{"compound": "AgCuInGaS4", "space_group": "I-4", "system": "F on S's site", "method": "an ML model of the study of a defect (r2SCAN+rVV10, against HSE06's band edges)", "remark": "further charges may be stable", "formation energy of the defect with the Fermi level at mid-gap, under growth conditions that favour it [eV]": 1.16}